Estimated by a model fitted to DFT

1. monoclinic HfO2 (space group P21/c), Ag-Ti pair (AgHf–TiHf): ML-predicted HSE06 binding energy (Ag_{Hf}^-3 + Ti_{Hf}^0 ⇌ (Ag_{Hf}-Ti_{Hf})^-3, > 0 is attractive) 0.42 eV